Formula & Symmetry & Case & Functional & Remark & Result \\
\hline
ordered BeSn0.5Si0.5As2 & I-4 & V_{As}, growth conditions most conducive to defect formation & ML-r2SCAN with HSE06 band edges & further charges may be stable & formation energy for EF in the middle of the band gap 2.18 eV \\
ordered In3AuSe1.5S6.5 & I4/m & (310) surface, from the bulk band edges & ML-HSE06 & - & ionization potential 6.37 eV \\